Values estimated by a neural network for known or invented materials (not calculations):

ML-r2SCAN+rVV10 with HSE06 band edges predicts that Nb on Bi's site in Bi2Se3 in R-3m (remark: further charges may be stable) has a (+1/0) defect level above the top of the valence band of 0.56 eV.
ML-HSE06 gives BaY2TiO6 in Pmm2 a predicted band gap Eg of 4.77 eV.
ML-r2SCAN gives Ti2AlV12Au in R-3m a formation enthalpy of -0.07 eV per atom.
ML-r2SCAN+rVV10 predicts that monolayer PdSe2 on Ga(010) has a rigid work of separation of 2.38 J/m².
ML-r2SCAN+rVV10 gives a film of P-3m1 Ho2O2Se(0001) on R3m ZrCl2(0001) (remark: this method failed a lab check) a work of separation W_sep of 0.29 J/m².
ML-r2SCAN, quasi-harmonic to first order gives Ti3Ni4Ge2Si2 in P4/mmm a mean linear thermal expansion coefficient at 300 K from r2SCAN of 9.6 10⁻⁶/K.
ML-HSE06 gives Ag3SiF6 in P21/c a predicted band gap Eg of 1.07 eV.
ML-r2SCAN gives Cs6Lu4Al2Ga2O15 in P-42m an average electron effective mass of 0.47 m0.